Machine-learning estimates, not calculations

We ran estimated r2SCAN+rVV10 on AuSn<sub>4</sub> (110) on top of Ca<sub>4</sub>Sb<sub>2</sub>O (001) (remark: this method failed a lab check: work of separation) and found that its work of interfacial separation is 0.85 J m⁻². We ran estimated r2SCAN+rVV10 on platinum digermanide (110) on top of TiPtGe (110) (remark: this method failed a lab check: work of separation) and found that its work of interfacial separation is 2.39 J m⁻². We ran estimated r2SCAN+rVV10 on Ni<sub>3</sub>Ge (110) on top of gold (110) and found that its work of interfacial separation is 3.18 J m⁻². We ran estimated r2SCAN+rVV10 on P-3m1 NiTe2(0001) on F-43m ZnS(111)A (remark: this method failed a lab check: work of separation) and found that its work of interfacial separation is 0.42 J m⁻².